These calculated values have been blurred a little, so none is exact

theta-Al2O3 (C2/m), complex of F at an O site and F on the O site
functional: approximate HSE06
transition level above valence band (0/-1): 6.24 eV

bixbyite Y2O3, complex of substitutional N on the O sublattice and Si at an Y site
functional: approximate HSE06
+2/+1 level relative to the VBM: 1.61 eV

hexagonal La2O3, F on O's site next to Ge on La's site
functional: approximate HSE06
remark: the host may rearrange around F_O–Ge_La(-2)
ε(-2/-4) − E_V: 4.18 eV

HfZrO4 (Pc), vacancy on the hafnium site, an ordered alloy
functional: approximate HSE06
remark: v_Hf(0) can rearrange into a lower defect; the host may rearrange around v_Hf(0); the host may rearrange around v_Hf(-1); v_Hf can rearrange into a lower defect
energy of the 0/-1 transition above the valence band top: 1.33 eV

monoclinic ZrO2 (P21/c), substitutional Y on the Zr site immediately neighbouring the O monovacancy
functional: approximate HSE06
0/-1 level, VBM-referenced: 4.5 eV

4H-SiC, boron at a carbon site beside boron on the carbon site
functional: approximate HSE06
location of ε(0/-1) above the valence band edge: 0.77 eV

zinc-blende GaSb (F-43m), H_i interstitial
functional: approximate HSE06
remark: the host may rearrange around H_i(-1)
E(+1/-1) − E_VBM: 0.13 eV

baddeleyite-type HfO2, Lu on Hf's site next to S on O's site
functional: approximate HSE06
remark: a level of Lu_Hf–S_O may be missing
transition level for +1/-1 relative to the VBM: 2.62 eV